These calculated values have been blurred a little, so none is exact

crystal & space group & system & theory & remark & result \\
\hline
rutile GeO2 & P42/mnm & Al on the Ge site neighboring an O vacancy & approximate HSE06 hybrid DFT & - & binding energy (positive if they attract) (Fermi level at the conduction band's bottom) 0.12 eV \\
InGaZnO4 & P2/m & Li on the Zn site neighboring a F interstitial, an ordered alloy & approximate HSE06 hybrid DFT & Li_Zn–F_i(+2) can rearrange into a lower defect; Li_Zn–F_i can rearrange into a lower defect; F_i(+1) can rearrange into a lower defect; F_i can rearrange into a lower defect & binding energy (positive if they attract) (Li_Zn(+1) + F_i(+1) → Li_Zn–F_i(+2)) 0.14 eV \\
4H-SiC & - & Al on the Si site neighboring Be on the Si site & approximate HSE06 hybrid DFT & - & binding energy (positive if they attract) (between neutral defects) 0.07 eV \\
cubic Sc2O3 & Ia-3 & Al on Sc's site next to N on O's site & approximate HSE06 hybrid DFT & - & binding energy (positive if they attract) (Al_Sc(0) + N_O(-1) → Al_Sc–N_O(-1)) -0.53 eV \\
alpha-Al2O3 & - & C on the Al site neighboring Zr on the Al site & approximate HSE06 hybrid DFT & C_Al–Zr_Al(0) has rearranged away from the named sites & binding energy (positive if they attract) (C_Al(-1) + Zr_Al(+1) → C_Al–Zr_Al(0)) 1.93 eV \\
ZnO & - & Zn vacancy neighboring a H interstitial & approximate HSE06 hybrid DFT & - & binding energy (positive if they attract) (v_Zn(-1) + H_i(+1) → v_Zn–H_i(0)) 2.07 eV \\
2H-WSe2 & P63/mmc & Cl on Se's site next to Re on W's site & approximate HSE06 hybrid DFT & the donor level of Re_W is probably too deep & binding energy (positive if they attract) (Cl_Se(0) + Re_W(0) → Cl_Se–Re_W(0)) 0.55 eV \\
hexagonal La2O3 & P-3m1 & N on O's site next to Sr on La's site & approximate HSE06 hybrid DFT & - & binding energy (positive if they attract) (Fermi level at mid-gap) 0.03 eV \\
molybdenite (MoS2) & P63/mmc & Re on the Mo site neighboring Se on the S site & approximate HSE06 hybrid DFT & the donor level of Re_Mo is probably too deep & binding energy (positive if they attract) (Fermi level at mid-gap) 0.37 eV \\
CuAu-type InGaAs2 & - & Si on the Ga site neighboring a Ga vacancy, an ordered alloy & approximate HSE06 hybrid DFT & Si_Ga–v_Ga(-2) can rearrange into a lower defect; Si_Ga–v_Ga can rearrange into a lower defect; v_Ga can rearrange into a lower defect & binding energy (positive if they attract) (Si_Ga(+1) + v_Ga(-3) → Si_Ga–v_Ga(-2)) 1.12 eV \\
InP & - & S on the P site neighboring an In vacancy & approximate HSE06 hybrid DFT & S_P–v_In can rearrange into a lower defect; v_In can rearrange into a lower defect & binding energy (positive if they attract) (Fermi level at mid-gap) 1.65 eV \\
zircon (ZrSiO4) & - & P on the Si site neighboring a Si vacancy & approximate HSE06 hybrid DFT & the host may rearrange around P_Si–v_Si(+2); P_Si–v_Si can rearrange into a lower defect; a lower state of P_Si–v_Si(+2) may be missing; v_Si(0) can rearrange into a lower defect; the host may rearrange around v_Si(0); v_Si can rearrange into a lower defect & binding energy (positive if they attract) (P_Si(+1) + v_Si(0) + h⁺ → P_Si–v_Si(+2)) 1.35 eV \\
GaN & - & Cd on the Ga site neighboring a H interstitial & approximate HSE06 hybrid DFT & - & binding energy (positive if they attract) (Fermi level at the conduction band's bottom) 0.16 eV \\
cubic BN & - & C on the N site neighboring O on the N site & approximate HSE06 hybrid DFT & - & binding energy (positive if they attract) (Fermi level at mid-gap) 0.88 eV \\
zincblende SiGe & - & As on the Si site neighboring a F interstitial, an ordered alloy & approximate HSE06 hybrid DFT & F_i can rearrange into a lower defect & binding energy (positive if they attract) (between neutral defects) 1.06 eV \\
o-HfO2 & Pca21 & F on the O site neighboring Sc on the Hf site & approximate HSE06 hybrid DFT & - & binding energy (positive if they attract) (F_O(-1) + Sc_Hf(-1) → F_O–Sc_Hf(-2)) -0.04 eV \\
rutile TiO2 & P42/mnm & Ga on the Ti site neighboring Mg on the Ti site & approximate HSE06 hybrid DFT & sensitive to the host's soft mode & binding energy (positive if they attract) (Ga_Ti(-1) + Mg_Ti(-2) → Ga_Ti–Mg_Ti(-3)) -0.21 eV \\
α-SnO & P4/nmm & Ga on the Sn site neighboring a Sn vacancy & approximate HSE06 hybrid DFT & - & binding energy (positive if they attract) (Ga_Sn(+1) + v_Sn(-2) → Ga_Sn–v_Sn(-1)) 1.25 eV \\
HfZrO4 & Pc & Y on the Zr site neighboring Y on the Zr site, an ordered alloy & approximate HSE06 hybrid DFT & - & binding energy (positive if they attract) (Y_Zr(-1) + Y_Zr(-1) → Y_Zr–Y_Zr(-2)) -0.13 eV \\
beta-Ga2O3 & C2/m & Cl on O's site next to Ti on Ga's site & approximate HSE06 hybrid DFT & - & binding energy (positive if they attract) (between neutral defects) -0.32 eV \\
beta-Si3N4 & - & P on the Si site neighboring P on the Si site & approximate HSE06 hybrid DFT & - & binding energy (positive if they attract) (P_Si(-1) + P_Si(+1) → P_Si–P_Si(0)) 1.34 eV \\
tetragonal SrTiO3 & I4/mcm & vacancy of Sr next to interstitial H & approximate HSE06 hybrid DFT & sensitive to the host's soft mode; the perfect host can distort, which the reference lacks; the host may rearrange around v_Sr(0) & binding energy (positive if they attract) (between neutral defects) 3.8 eV \\
Si & - & substitutional B dopant neighboring a C interstitial & approximate HSE06 hybrid DFT & - & binding energy (positive if they attract) (B_Si(-1) + C_i(0) → B_Si–C_i(-1)) 1.07 eV \\
α-quartz SiO2 & P3221 & Ga on Si's site next to Zr on Si's site & approximate HSE06 hybrid DFT & the host may rearrange around Ga_Si–Zr_Si(+1) & binding energy (positive if they attract) (Fermi level at the valence band's top) 0.28 eV \\